Neural-network predictions for known or invented materials

When the BaSrSnAsP(01-12) surface (P3m1) is calculated with ML-r²SCAN+rVV10, the surface energy is 0.6 J/m2.